Compound; Space group; System; Theory; Remark; Result
BaSrLuMoO5N; P1; (-111) surface; ML-r²SCAN; -; surface energy 1.10 J/m2
Y3Au2 on a CdTe(110) substrate; -; -; ML-r²SCAN; -; interface energy -0.94 J/m²
melt-quenched amorphous silicon barium oxynitride (Si0.77Ba0.23O1.038N0.488); -; -; ML-r2SCAN+rVV10; a learned potential made the glass; density 3.45 g/cm³
Pd4Ag7Au; P-1; -; ML-r2SCAN+rVV10; -; formation energy -0.08 eV/atom